ScMn3Cu15Pt2 in Amm2, orthorhombic by ML-r2SCAN meta-GGA → plasma frequency ωp 3.69 eV
Hf2SN2 in P1, triclinic, point defect Nb_Hf by ML-HSE06 hybrid DFT (remark: further charges may be stable) → (+/0) charge transition level above the VBM 2.07 eV
Pd3Zn in P4/mmm, tetragonal, (100) surface plane by ML-r2SCAN meta-GGA → work function Φ 4.70 eV
Ag2HgSiS4 in Pmn2_1, orthorhombic by an ML model of a calculation of effective masses (r²SCAN on HSE06+D3's structure, without spin-orbit coupling) → average hole effective mass 1.07 m₀
VWSi2 in P2_1/m, monoclinic by ML-r2SCAN meta-GGA → predicted electronic band gap 0.00 eV
ZrC(100)–SnSe2 monolayer interface by ML-r²SCAN+rVV10 with HSE06 band edges (remark: this method failed a lab check) → ΦBn 0.02 eV
TiTaNbO4N2 in P-1, triclinic, point defect Al_N by ML-r²SCAN with HSE06 band edges (remark: further charges may be stable) → (0/-) charge transition level above the VBM 2.77 eV
LiSi2AgTe3Se3 in P1, triclinic, 300 K by ML-r²SCAN+rVV10 → κL (isotopically pure) 0.63 W/m-K